| Formula | Symmetry | Case | Functional | Remark | Result |
|---|---|---|---|---|---|
| (001) Co2Ge2Th surface | I4/mmm, No. 139 | - | ML-r²SCAN | - | work function 2.7 eV |
| Cs3KSr2V2O10 | I4/mcm | - | ML-r²SCAN | - | bulk modulus 46 GPa |
| NiSi2(110)/BiOI monolayer | - | - | ML-r2SCAN+rVV10 with HSE06 band edges | this method failed a lab check | electron barrier -0.2 eV |
| Ag2C4Hg3Mn6N | P2, No. 3 | - | ML-HSE | - | predicted band gap 0.0 eV |
| ErAu on β-Ga2O3(010) | - | - | ML-r²SCAN | - | interface energy -2.7 J/m² |
| Ag4CaGe8Sn4Y | C2/m, No. 12 | - | ML-r2SCAN+rVV10 | - | shear modulus 29 GPa |
| SrCa3As2P8O6 | P63/mmc | Ge on P's site, in the growth that favours it most | ML-r2SCAN+rVV10 with HSE06 band edges | further charges may be stable | formation energy with Fermi level in mid gap 0.7 eV |
| MgTi2O5(110) [Cmcm] deposited on GeS(100) [Pnma] | - | - | ML-r2SCAN+rVV10 | this method failed a lab check | work of separation 0.4 J/m² |
| kesterite Ag2GeSe4Zn | - | Tl incorporated on the Ge sublattice | ML-r2SCAN with HSE06 band edges | further charges may be stable | transition level above valence band (0/-1) 0.2 eV |
| FeTe2 (iron ditelluride) | Pnnm, No. 58 | (110) surface, from the bulk band edges | ML-r2SCAN+rVV10 | - | ionization energy 4.7 eV |
| amorphous Ge20Sb36Te44 | - | - | ML-r²SCAN | a learned potential made the glass | static dielectric constant 42 |
| C4H16In2N2S7Sb2 | P-1, No. 2 | - | ML-r2SCAN+rVV10 | - | mean electron mass 2.0 m_e |
| (110) AlIn3O20Y12 surface | P4mm, No. 99 | - | ML-r²SCAN | - | work function 2.9 eV |
| (111) I6NaRb2Y surface | Fm-3m, No. 225 | - | ML-r²SCAN | - | surface energy 0.1 J/m2 |
| Al3Ca10InO12S4 | Cm, No. 8 | - | ML-HSE | - | predicted band gap 4.1 eV |
| O26Sr23 | P4mm, No. 99 | - | ML-r²SCAN | - | shear modulus 48 GPa |
| GaAs(001) contacted by Zr3Si2 | - | - | ML-r2SCAN with HSE06 band edges | this method failed a lab check | electron barrier 0.6 eV |
| La3Al on amorphous ZrO2 | - | - | ML-r²SCAN | a learned potential made the glass | unrelaxed work of separation 3.7 J/m² |
| monolayer PtTe2 on TiS2 | - | - | ML-r2SCAN+rVV10 with HSE06 band edges | this method failed a lab check | electron barrier 1.0 eV |
| SrMoO4(001) [I41/a]/CoSb3(110) [Im-3] interface | - | - | ML-r2SCAN+rVV10 with HSE06 band edges | - | valence offset (film less substrate) -4.3 eV |
| Au2BaMg | I4/mmm, No. 139 | - | ML-HSE | - | predicted band gap 0.0 eV |
| orthorhombic La2O5Ti | - | Al incorporated on the Ti sublattice | ML-r2SCAN with HSE06 band edges | further charges may be stable | transition level above valence band (0/-1) 1.2 eV |
| CaGeIr | C2/m, No. 12 | - | ML-r²SCAN | - | energy of formation -0.7 eV/atom |
| bilayer NbTcTe4 | - | - | ML-r2SCAN+rVV10 | this method failed a lab check | work of separation 0.35 J/m² |